{"compound": "MnPt3Al", "space_group": "C2/c", "method": "ML-r²SCAN", "formation energy per atom [eV/atom]": -0.79}